Estimates, from a fitted model

Columns: ML-estimated optical dielectric constant; ML-estimated total thermal conductivity [W/m·K]; ML-estimated modulus of compression [GPa]; ML-estimated static dielectric constant ε(0); ML-estimated formation enthalpy [eV/atom]
Li4IrO4 is 5.1 3.44 69 12 -1.7
CoTa2S5 is 20 3.94 65 27 -1.0
Li0.5Na0.5Br [Fm-3m] is 2.8 1.43 22 9 -1.8
RbMgBr3 is 2.9 0.72 18 7.6 -2.0
BSbO3 is 3.6 4.20 33 9 -2.0
GeW2Se6 is 12 5.4 40 14 -0.49
CeCo4P12 is 21 13.2 150 28 -0.64
MnBi0.5Sb1.5Se4 is 15 0.87 34 48 -0.43
lanthanum indium iron sulfide La6In2Fe7S19 is 9 1.14 73 22 -1.5
Si2SnS6 [R3] is 5.1 2.39 22 8 -0.69
FeN3O9 is 2.8 2.49 23 5.6 -0.50
Zn4NdO(BO3)3 is 3.2 2.80 120 10 -2.5
dysprosium zirconium sulfide Dy2Zr2S7 is 8 1.06 80 32 -2.1
As2PdS5 is 8.0 5.0 18 12 -0.24
AlSF is 3.9 6.3 67 9 -2.4
strontium lanthanum gadolinium oxide SrLaGdO4 [I4/mmm] is 4.2 1.60 100 25 -3.6
samarium titanium sulfide Sm2Ti2S7 is 11 0.84 80 33 -1.9
SeF6 is 1.9 1.47 6.9 3.6 -1.6
cobalt potassium sulfide CoK2S2 is 3.7 1.97 27 7.6 -1.1
strontium aluminum gallium oxide SrAlGaO4 is 2.8 2.99 90 9 -3.0
AlAs0.02P0.98 is 7.4 42.8 90 10 -0.8
Tl2S3 is 7.7 0.74 24 24 -0.24
KLa(NH2)4 is 2.9 1.86 26 7.7 -0.50
SI4 is 7.2 0.85 10 7.4 0.08
gallium indium phosphide Ga0.27In0.73P is 9 16.1 72 12 -0.39
gallium indium phosphide Ga0.4In0.6P is 9 14.1 76 12 -0.42
GeP2S6 is 5.2 2.84 14 8 -0.33
cadmium manganese telluride Cd0.91Mn0.09Te is 7.3 1.99 41 11 -0.50
Li3P0.95As0.05O4 is 2.4 4.28 67 5.8 -2.7
MnGe2F12 is 2.1 2.20 18 4.4 -2.5
Y3Ni0.5Ge0.1Si0.9S7 is 6.1 1.37 73 14 -1.8
Cs2O4Zn3 is 3.5 1.79 63 12 -1.7